Al0.25Ga0.75Sb/GaAs0.1875Sb0.8125 on InAs0.875P0.125(001)
functional: ML-HSE06 + spin-orbit coupling
remark: this method failed a lab check
electron barrier from the first layer into the second: -0.43 eV

monoclinic La₂SiO₅(010) with a rhombohedral NdAlO₃(101̄4) overlayer
functional: ML-r²SCAN+rVV10 with HSE06 band edges
remark: 4f levels left out
valence offset (film less substrate): -0.01 eV

Sr₃Ni₆RuSi₂ [R3̄m]
functional: ML-r2SCAN meta-GGA
plasma frequency: 2.63 eV

Cs₃TaO₄ [P2/c]
functional: ML-DD-r²SCANH with spin-orbit coupling
predicted band gap: 6.66 eV

SrZn₂Sn₂ [I4/mmm]
functional: ML-r2SCAN meta-GGA
mean linear thermal expansion at 300 K: 18.9 ppm/K

ZnAl₂SnAs₄ [I4̄2m], (102)-oriented surface
functional: ML-r²SCAN+rVV10
ionization potential: 5.33 eV

trigonal CaI₂(0001)/cubic BeS(111)B junction
functional: ML-r²SCAN+rVV10
remark: this method failed a lab check
work of separation: 0.23 J/m²

Ca₂Ge₇O₁₆ [P4̄b2], neutral vacancy on the oxygen sublattice (V_O), oxygen-rich environment
functional: ML-r2SCAN meta-GGA
formation energy: 3.66 eV

UAsCl₁₄ [R3], (011̄2)-oriented surface, from the bulk band edges
functional: ML-HSE06 hybrid DFT
ionization potential: 8.27 eV

Au(001) on scheelite-structured BaWO₄(101)
functional: ML-r²SCAN+rVV10 with HSE06 band edges
electron barrier: 3.65 eV

amorphous Si39Zn32Se29 oxide
functional: ML-r2SCAN meta-GGA
remark: a learned potential made the glass
static dielectric constant: 6.93

CsRbMgF₄ [I4mm]
functional: ML-r2SCAN meta-GGA
electron effective mass: 0.51 m_e

a-Al₁₇.₉Si₁₇.₅Sr₅.₃O₄₃.₉N₁₅.₄
functional: ML-HSE06 hybrid DFT
remark: a learned potential made the glass
predicted gap with tail states: 4.34 eV

W [Fm-3m], dilute Cr solute
functional: ML-r2SCAN meta-GGA
heat of solution from its element: 0.41 eV

In₀.₃₇₅Ga₀.₆₂₅As₀.₄₃₇₅Sb₀.₅₆₂₅/In₀.₃₁₂₅Ga₀.₆₈₇₅As₀.₃₁₂₅Sb₀.₆₈₇₅ heterojunction (substrate: GaSb(001))
functional: ML-HSE06 + spin-orbit coupling
remark: this method failed a lab check
electron barrier from the first layer into the second: 0.08 eV

tetragonal Ga₂AsP(100) [zincblende (110)] with a cubic CdTe(110) overlayer
functional: ML-r²SCAN+rVV10 with HSE06 band edges
valence offset (film less substrate): -0.30 eV

amorphous Sb22Si9Se69
functional: ML-r²SCAN+D3
remark: a learned potential made the glass
predicted gap without tail states: 1.41 eV

YNbF₆ [R3̄m]
functional: ML-r²SCAN+U
electron effective mass: 4.6 m_e

MgHf₂O₅ [Cmcm], nitrogen incorporated on the oxygen sublattice (N_O), at the chemical potential limit most favorable to the defect
functional: ML-r²SCAN with HSE06 band edges
remark: further charges may be stable
formation energy with Fermi level in mid gap: 1.14 eV

monoclinic NbAs₂(201̄)/cubic Y₂Ti₂O₇(100) contact
functional: ML-r²SCAN+rVV10 with HSE06 band edges
remark: this method failed a lab check
electron barrier: 0.89 eV

a-S-Ge-Si (32 at.% Ge and 21 at.% Si, balance S)
functional: ML-r²SCAN+D3
remark: a learned potential made the glass
predicted gap without tail states: 1.75 eV

V₇F₁₈ [P1̄]
functional: ML-r²SCAN+U
bulk modulus: 52 GPa

Ca₇Ga₈SnF₄₀ [Pna2₁]
functional: ML-r2SCAN meta-GGA
remark: without LO-TO splitting
highest zone-center phonon: 620 cm-1

TaTi₅AlW₂ [P6₃/mmc]
functional: ML-r2SCAN meta-GGA
plasma frequency: 2.45 eV